Surrogate-model predictions

| Formula | Functional | Work of separation [J/m²] |
|---|---|---|
| Pm-3m BaSnO3(100) on Fd-3m CoCr2O4(100) | surrogate r²SCAN+rVV10 | 2.08 |
| α-V3S (110) covered by cubic LaTe (100) | surrogate r²SCAN+rVV10 | 1.38 |